Machine-learning estimates, not calculations

surrogate r2SCAN run on diamond, Zr on C moving with a neighbouring V_C carrying total charge -1 finished: migration barrier = 8.95 eV
estimated r2SCAN run on ZnTe [F-43m], I in interstitial configuration with charge +1, zinc-blende finished: migration enthalpy = 0.68 eV
surrogate r2SCAN run on orthorhombic NiSi, substitutional F on the Si sublattice diffusing with a Si vacancy finished: diffusion barrier = 1.31 eV
estimated r2SCAN run on LiTaO3, Si_i in the +2 charge state, rhombohedral finished: migration barrier = 1.56 eV
estimated r2SCAN run on ZrO2, interstitial Pd atom in the +1 charge state, monoclinic finished: hopping barrier for long-range diffusion = 2.74 eV
surrogate r2SCAN run on Ta [Im-3m], Mg migration by the vacancy mechanism, bcc, on Ta's site, paired with a vacancy of Ta finished: hopping barrier for long-range diffusion = 0.83 eV
surrogate HSE06 run on SnO2, +2 state of Mo atom at an interstitial site, rutile finished: hopping barrier for long-range diffusion = 1.29 eV
surrogate r2SCAN run on SiC [P63mc], Cd_C bound to a nearest-neighbour C vacancy in charge state 0, 4H finished: migration barrier = 4.98 eV
ML-estimated r2SCAN run on CaF2 [Fm-3m], interstitial Sb atoms carrying total charge +3, fluorite-type finished: energy barrier for diffusion (excluding formation) = 1.96 eV
ML-estimated r2SCAN run on Al2O3 [R-3c], Cr migration by the interstitial mechanism, corundum, charge +2 finished: long-range migration barrier = 3.93 eV
ML-r2SCAN run on zinc-blende BAs, +1 state of diffusing I interstitials finished: migration barrier = 1.85 eV
ML-estimated HSE06 run on bixbyite Sc2O3, interstitial Ge atoms with charge +4 finished: migration barrier = 2.07 eV
ML-predicted r2SCAN run on Cu2O, interstitially diffusing Br, q = +1, cuprite finished: migration energy = 0.37 eV
ML-estimated HSE06 run on InP [F-43m], Ba migration by the interstitial mechanism, zinc-blende, charge +2 finished: energy barrier for diffusion (excluding formation) = 1.28 eV
ML-estimated r2SCAN run on zinc-blende ZnSe, Nb_Zn-V_Zn pair carrying total charge 0 finished: long-range migration barrier = 1.6 eV
estimated r2SCAN run on HfSiO4 [I41/amd], B atom at an interstitial site in the +1 charge state, zircon-type finished: migration energy = 1.25 eV